Calculated results with some random noise added

{"formula": "monoclinic HfO2", "sg": "P21/c", "case": "S on O's site next to Ta on Hf's site", "xc": "approximate hybrid DFT (HSE06)", "remark": "a level of S_O–Ta_Hf may be missing", "binding energy (positive if they attract) (S_O(0) + Ta_Hf(-1) → S_O–Ta_Hf(-1)) [eV]": 0.86}
{"formula": "4H-SiC", "sg": "P63mc", "case": "N on C's site next to P on Si's site", "xc": "approximate hybrid DFT (HSE06)", "binding energy (positive if they attract) (N_C(+1) + P_Si(+1) + 2 e⁻ → N_C–P_Si(0)) [eV]": 1.41}
{"formula": "GaN", "case": "vacant Ga site paired with substitutional Be on the Ga site", "xc": "approximate hybrid DFT (HSE06)", "remark": "Be_Ga–v_Ga can rearrange into a lower defect", "transition level above valence band (-2/-3) [eV]": 2.16}